All values below are estimates from a machine-learned model of what the named method would give, not calculations or measurements. Some random noise has been added.

The entry for TaC(110) (rock salt structure) covered first with 2.4 O atoms per square nanometre and then with Cr(110) (remark: this method has passed no lab check, and failed one on pairs that react) records the ML-r2SCAN+rVV10 relaxed separation work (lower of the values for leaving the impurity on the film or on the substrate) as about 3.87 J/m2.
With the ML-HSE06 functional, the defect-pair binding energy (all species neutral, positive for attraction) for substitutional Cd directly beside the Cl-on-Ge substitution in Ge (Fd-3m) works out to 1.70 eV.
Note on α-Al2O3 containing Br at a site normally held by O and Ni on the Al sublattice as nearest neighbours (remark: all defects neutral): defect-pair binding energy with ML-HSE06 is 2.56 eV.
The short answer is that the ML-HSE06 defect-defect binding energy for the nearest-neighbour configuration of Mn at an interstitial site and interstitial Au in Ge (Fd-3m) (remark: all defects neutral) is about 0.9 eV.
Q: What is the ML-r2SCAN+rVV10 relaxed work of separation (impurity left on the energetically preferred surface) for the AgMg(110)/Si-ended Ti3SiC2(0001) (312 MAX structure) stack with B at an areal density of 6.7 nm^-2 between the layers (remark: this method has passed no lab check, and failed one on pairs that react)? A: about 1.8 J/m².
For an extra Cr atom between lattice sites at an interface site in the V3Ge/Ge(110) stack (remark: an idealized interface), we find the ML-r2SCAN segregation energy (final minus initial energy as the dopant leaves the semiconductor interior for the best interface site) to be -3.82 eV.
At the ML-r2SCAN level, the best-site segregation energy for the S_i defect placed at the PtGe-on-Si(111) interface (remark: an idealized interface) is about -1.90 eV.
Estimated work of separation for Ce(111) in contact with ZrC(001) (rock salt structure) across an interface containing a sheet density of 9.0e14 Zr atoms per cm² (remark: not checked against measurements) (ML-r2SCAN): 2.1 J/m².
For the amorphous SiO1.22N0.52/Si(001) interface with a single Fe interstitial (remark: an idealized interface; a learned potential made the glass), we find the ML-r2SCAN dopant segregation energy (best interface site relative to the semiconductor interior, negative if the interface is preferred) to be about -0.43 eV.
Method: ML-r2SCAN+rVV10; property: relaxed interfacial work of separation; structure: the Rh(111)/rutile-type TiO2(101) stack with S impurities at 7.0e14 cm⁻² between the layers (remark: this method failed a lab check: a work of adhesion's change between two substrates); value: 0.3 J/m2.
Modelling the La(111)/MnP-type PdSi(011) stack with F at an areal density of 11.1 nm^-2 between the layers (remark: not checked against measurements) with ML-r2SCAN, one finds that the relaxed adhesion energy (work per area to split the interface, minimized over which surface keeps the impurity) is about 1.96 J/m².
